Please note that all values here are machine-learned estimates of the indicated method's results, not actual calculations or measurements. Some random noise has been added.

In the case of Co replacing Ge next to Ta replacing Ge in zinc blende Si0.5Ge0.5 (long-range-ordered alloy), the Eb (neutral pair from neutral constituents, energy cost of separating the pair) from surrogate HSE is 1.9 eV.
For the Ru (0001)/C54-structured TiSi<sub>2</sub> (010) boundary decorated with 1.4e15 N atoms per square centimetre (remark: this method has passed no lab check, and failed one on pairs that react), we find the surrogate r2SCAN+rVV10 work of adhesion (energy per area to part the interface into relaxed surfaces, leaving the impurity where the energy is lower) to be about 1.6 J m-2.
The value we adopt for the surrogate HSE binding energy Eb for neutral pair from neutral constituents (isolated defects minus complex) of copper at an interstitial site neighboring vanadium at an interstitial site in zinc blende Si₀.₅Ge₀.₅ (#216, long-range-ordered alloy) is 0.8 eV.
As for the In-Zn pair (In_C–Zn_C) in cubic C (carbon) (Fd-3m), the complex binding energy for neutral pair from neutral constituents (energy released on pairing) with surrogate HSE comes out at 3.1 eV.
Our surrogate r²SCAN estimate of the relaxed separation energy per unit area for Ru (0001) deposited over 6.9 atoms/nm² of Al on La<sub>2</sub>SiO<sub>5</sub> (-101) (remark: not checked against measurements) is 0.8 J m-2.
The value we adopt for the surrogate r²SCAN minimum segregation energy (interface minus semiconductor interior, at the most favourable site) of the Pt<sub>2</sub>Ge/Ge (100) heterointerface hosting the Se-on-Ge substitution (remark: an idealized interface) is -1.60 eV.
